crystal, method, remark, Schottky barrier to the conduction band [eV]
In(001)/single-layer GeS contact, ML-r2SCAN+rVV10 with HSE06 band edges, this method failed a lab check, 0.85
Td-WTe2/single-layer ZrNCl contact, ML-r2SCAN+rVV10 with HSE06 band edges, this method failed a lab check, 0.21